Calculated results with some random noise added

Compound	Space group	Case	Theory	Remark	Result
monoclinic HfO2	P21/c	W on Hf's site next to Zr on Hf's site	approximate HSE06	-	(+2/+1) thermodynamic transition level above the valence band edge 3 eV
theta-aluminium oxide	-	magnesium–magnesium complex (Mg_Al–Mg_Al)	approximate HSE06	-	binding energy Eb (n-type limit, EF = Ec, energy cost of separating the pair) -0.42 eV
diamond-cubic carbon	-	diffusion of interstitial indium, q = +1	approximate r2SCAN	In r2SCAN a form with the displaced host atom further from the guest, or the host further rearranged, lies up to 0.6 eV below the lowest compact form; At the highest saddle the closed shell isn't the lowest electronic state; If the spin changes on the way, to 2 unpaired electrons, the barrier in r2SCAN could be as low as 4.68 eV; If the spin changes on the way, to 2 unpaired electrons, the barrier in HSE06 could be as low as 4.81 eV	E_mig for 3D diffusion 5.26 eV
zircon-type hafnium orthosilicate	-	diffusion of interstitial chlorine, q = +1	approximate r2SCAN	The lowest form's or the saddle's largest moves, in the smaller cell and then in HSE06, add up to over 0.8 Å, so HSE06's value is less sure	ΔEm ([0 0 1] direction) 0.11 eV